Machine-learning estimates, not calculations

The copper–fluorine complex (Cu<sub>i</sub>–F<sub>O</sub>) in monoclinic hafnium dioxide (P2<sub>1</sub>/c, #14) was studied in ML-hybrid DFT (HSE06) (remark: shallow levels aren't counted), where its ε(2+/3+) − E<sub>v</sub> equals 2.07 eV.